In$_{0.6875}$Al$_{0.3125}$As$_{0.875}$P$_{0.125}$/In$_{0.625}$Ga$_{0.375}$As$_{0.9375}$Sb$_{0.0625}$ heterojunction, strained to Ge (110) | ML-HSE06 + SOC (remark: this method failed a lab check) | hole barrier from In$_{0.6875}$Al$_{0.3125}$As$_{0.875}$P$_{0.125}$ into In$_{0.625}$Ga$_{0.375}$As$_{0.9375}$Sb$_{0.0625}$: -0.32 eV
La(CN$_2$)F in #63 | ML-r2SCAN meta-GGA (remark: without LO-TO splitting) | ω$_{max}$(Γ): 2109 cm-1